Surrogate-model predictions

estimated DFT-HSE06 gives Ba on Zr's site next to Sc on Zr's site in monoclinic ZrO2 (space group P21/c) an association energy (positive = bound) for neutral defects of 1.03 eV.